Estimates from a network trained on simulations for materials that may not exist (not simulated directly).

Task: estimate the ML-DFT (r2SCAN) result for Mn$_{5}$AlGe$_{2}$Pt$_{14}$ in Pca2$_{1}$.
Answer: energy of cohesion 5.47 eV/atom

Task: estimate the ML-DFT (r2SCAN) result for TiSr$_{2}$Zn$_{3}$ in Pc.
Answer: energy of cohesion 2.24 eV/atom